Approximate values from a learned model for materials that may not exist (not first-principles results)

Q: What does ML-r²SCAN with spin–orbit coupling give for BeBaSbF (Pm)?
A: The electronic band gap at the r2SCAN+SOC level is 0.96 eV.